Properties predicted by machine learning for real and hypothetical materials (not simulated directly)

[ML-DD-r2SCANH with spin-orbit coupling] Ca3AsBO3 [P63/mmc]: predicted band gap = 3.75 eV